Estimated by a model fitted to DFT

Be(0001) on Sr-ended SrHfO3(010) (orthorhombic perovskite structure); ML-predicted r²SCAN+rVV10 (remark: this method failed a lab check: a work of adhesion's change between two substrates); work of separation: 1.01 J m⁻²
I4/mmm Y2BiO2(001) with a Cmcm ScSi(111) overlayer; ML-predicted r²SCAN+rVV10; work of separation: 1.83 J m⁻²